Surrogate-model predictions

- 4H-SiC (P63mc), W on C's site next to interstitial Co: ML-estimated DFT-HSE06 (remark: shallow levels aren't counted) triple donor level (3+/2+) above Ev 1.11 eV
- monoclinic hafnium oxide (P2₁/c), pair made of an interstitial vanadium atom and carbon on the oxygen site: ML-DFT-HSE06 binding energy of the complex (positive means attraction) for (C_O–vanadiumᵢ) (q = +3) from C_O (q = +1) + vanadiumᵢ (q = +2) 1.34 eV